Properties predicted by machine learning for possibly hypothetical materials (not calculations)

We ran ML-r2SCAN on amorphous Fe66Co16N13P5 (remark: a learned potential made the glass) and found that its ⟨CN⟩ is 11.8.
When amorphous P33Te24Se43 is calculated with ML-r2SCAN+rVV10 (remark: a learned potential made the glass), the ⟨CN⟩ is 2.4.